MnPd6Pt5 (Cmmm) by ML-DFT (r2SCAN) → cohesive energy E$_{c}$ 4.9 eV atom⁻¹
cubic Cs$_{6}$BaI$_{8}$ (Fm$\bar{3}$m) by ML-DFT (r2SCAN) → cohesive energy E$_{c}$ 2.9 eV atom⁻¹
triclinic Sr$_{4}$AuPO (P1) by ML-r2SCAN+rVV10 → cohesive energy E$_{c}$ 4.1 eV atom⁻¹
SrSc2WRe5 (C2221) by ML-DFT (r2SCAN) → cohesive energy E$_{c}$ 6.4 eV atom⁻¹
monoclinic AuB$_{3}$ (P2$_{1}$/m) by ML-DFT (r2SCAN) → cohesive energy E$_{c}$ 5.4 eV atom⁻¹
orthorhombic RbHgS (Cmmm) by ML-DFT (r2SCAN) → cohesive energy E$_{c}$ 2.2 eV atom⁻¹
trigonal Mg$_{7}$Y$_{2}$Ga (P3m1) by ML-DFT (r2SCAN) → cohesive energy E$_{c}$ 2.5 eV atom⁻¹
tetragonal GaLi$_{5}$CuSn (P4/mmm) by ML-DFT (r2SCAN) → cohesive energy E$_{c}$ 2.5 eV atom⁻¹
orthorhombic BaPtZn$_{2}$ (Cmcm) by ML-DFT (r2SCAN) → cohesive energy E$_{c}$ 3.3 eV atom⁻¹
tetragonal GeSn$_{2}$Te$_{3}$ (I$\bar{4}$) by ML-r2SCAN+rVV10 → cohesive energy E$_{c}$ 3.2 eV atom⁻¹
trigonal ZrPdSi$_{3}$ (P3m1) by ML-DFT (r2SCAN) → cohesive energy E$_{c}$ 5.2 eV atom⁻¹
FrK4Cl5 (Immm) by ML-r2SCAN+rVV10 → cohesive energy E$_{c}$ 3.4 eV atom⁻¹
Sc3P2In (P-1) by ML-DFT (r2SCAN) → cohesive energy E$_{c}$ 4.8 eV atom⁻¹
rhombohedral Bi$_{2}$MnS$_{4}$ (R3m) by ML-r2SCAN+rVV10 → cohesive energy E$_{c}$ 3.5 eV atom⁻¹
monoclinic Mg$_{6}$Pt$_{5}$ (C2/m) by ML-DFT (r2SCAN) → cohesive energy E$_{c}$ 4.3 eV atom⁻¹
Y3Pt5Ge (P21/c) by ML-DFT (r2SCAN) → cohesive energy E$_{c}$ 6.2 eV atom⁻¹
NaAg4H5 (I4/mmm) by ML-r2SCAN+rVV10 → cohesive energy E$_{c}$ 2.4 eV atom⁻¹
rhombohedral GaSi$_{2}$As (R3m) by ML-r2SCAN+rVV10 → cohesive energy E$_{c}$ 4.1 eV atom⁻¹
Tl3MoF7 (Cm) by ML-DFT (r2SCAN) → cohesive energy E$_{c}$ 3.9 eV atom⁻¹
orthorhombic La$_{5}$Pb$_{2}$Sb (Pbam) by ML-r2SCAN+rVV10 → cohesive energy E$_{c}$ 4.6 eV atom⁻¹
RbNaBr2 (R-3m) by ML-r2SCAN+rVV10 → cohesive energy E$_{c}$ 3.1 eV atom⁻¹
BaGe7N10 (Pc) by ML-r2SCAN+rVV10 → cohesive energy E$_{c}$ 4.8 eV atom⁻¹
tetragonal InTh$_{4}$Pd$_{15}$ (P4/mmm) by ML-DFT (r2SCAN) → cohesive energy E$_{c}$ 5.2 eV atom⁻¹
cubic Sr$_{3}$Ca$_{3}$CoN$_{5}$ (Fm$\bar{3}$) by ML-DFT (r2SCAN) → cohesive energy E$_{c}$ 4.1 eV atom⁻¹
monoclinic Dy$_{2}$MoO$_{5}$ (C2/m) by ML-DFT (r2SCAN) → cohesive energy E$_{c}$ 6.7 eV atom⁻¹
orthorhombic CuPdIrSe$_{4}$ (Imma) by ML-DFT (r2SCAN) → cohesive energy E$_{c}$ 4.0 eV atom⁻¹
LiSe (Fm-3m) by ML-DFT (r2SCAN) → cohesive energy E$_{c}$ 2.9 eV atom⁻¹
tetragonal NbPd$_{6}$Cu (P4/mmm) by ML-DFT (r2SCAN) → cohesive energy E$_{c}$ 4.7 eV atom⁻¹
orthorhombic Ni$_{2}$AuZn$_{8}$ (Cmmm) by ML-DFT (r2SCAN) → cohesive energy E$_{c}$ 2.3 eV atom⁻¹
orthorhombic AlGeP (Imm2) by ML-r2SCAN+rVV10 → cohesive energy E$_{c}$ 4.2 eV atom⁻¹
monoclinic La$_{3}$Pd$_{4}$As$_{4}$ (P2$_{1}$) by ML-DFT (r2SCAN) → cohesive energy E$_{c}$ 4.8 eV atom⁻¹
orthorhombic Hf$_{2}$CuSi$_{2}$Pd (Pnma) by ML-DFT (r2SCAN) → cohesive energy E$_{c}$ 5.8 eV atom⁻¹